Estimates, from a fitted model

Columns: ML-estimated Vickers hardness [GPa]; ML-estimated thermal conductivity κ [W m⁻¹ K⁻¹]
VNbSi is 13.3, 20.8
LiDy6TlGe12Mo9 is 6.0, 4.05
IrSmSe4 is 3.09, 2.50
Mn2B3 (space group Cmcm) is 19.1, 31.6
AgRb5Al6Se27 is 1.30, 0.59
CuCeSrS3 (space group Pnma) is 2.56, 1.19
LaYb0.19Sc0.81O3 (space group R-3c) is 8.8, 3.25
Cr2Sc is 5.2, 22.7